Estimates, from a fitted model

Columns: ML-estimated E_g [eV]; ML-estimated enthalpy of formation [eV/atom]; ML-estimated highest phonon frequency [cm⁻¹]
SrFeSO: 1.41, -1.94, 599
RbV₂.₇₅P₀.₂₅O₈: 2.15, -2.40, 1110
Tb₀.₉₂Nd₀.₀₈ScO₃: 5.58, -3.92, 674
RbNiCl2.1I0.9: 2.36, -1.33, 317
Lu₂.₇Sc₁.₃O₆: 5.79, -3.93, 665
ZnBi₂S₄: 1.37, -0.50, 327
Ni₀.₀₈Fe₁.₉₂P₂O₇: 3.33, -2.21, 1193
cubic Zn₀.₈₅Co₀.₂₅Ga₁.₈Ge₀.₁O₄ (Fd-3m): 3.77, -2.10, 748
Eu₂CoGe₂S₆O: 2.01, -1.37, 592
LiMg₀.₁Zn₀.₉Sb: 1.00, -0.45, 314
Bi2Er0.08Sm0.92O4Cl: 2.37, -2.17, 534
tetragonal Lu₀.₈Tb₀.₂VO₄ (I4₁/amd): 3.66, -3.15, 908
Al₀.₄₈Ga₁.₄₆In₀.₀₄₈Sc₀.₀₁₂O₃: 5.29, -2.54, 811
Y₀.₀₈In₀.₉₂S: 1.54, -0.79, 304
KLi₃NaO₄: 3.52, -1.57, 761
Pr2ZnO4: 3.76, -3.15, 582
Ga₀.₃B₀.₇N: 5.32, -1.04, 1127
K₆Ta₁.₅₈Nb₂.₄₂S₂₂: 1.94, -0.99, 513
Ca1.92Sr0.08Zn0.2B2S5.2: 3.46, -1.34, 938
AlZnCrO₄: 3.61, -2.68, 742
B₀.₉₆Ge₀.₀₄: 1.83, -0.06, 1145
Re₃S₀.₂Se₃.₈Cl: 1.54, -0.52, 417
Mn0.5Sn0.5S2: 1.56, -0.61, 371
Cr2BiP2S7: 1.16, -0.57, 581
Cs₂CuCl₄(H₂O)₂: 2.92, -1.37, 2197
hexagonal Sr₃V₇O₁₅ (P6₃/mcm): 0.98, -2.79, 842
Y₂Tm₂Nb₂SeO₁₀: 2.36, -3.42, 787
TlFeTe₂: 0.24, -0.23, 217
TlIn3Se5: 1.74, -0.60, 229
Au3S2I3F30: 3.20, -1.47, 884
Cu1.25Tl0.75GeS2Se: 1.66, -0.40, 388
InGaZn₈.₆Cd₀.₄O₁₂: 2.96, -1.82, 618